Crystal, Space group, Method, Result
Ti6PtPd5, Cm, ML-DFT-r2SCAN, "ħω_p,min 2.85 eV"
Mo3B2, Immm, ML-DFT-r2SCAN, Debye characteristic temperature 649 K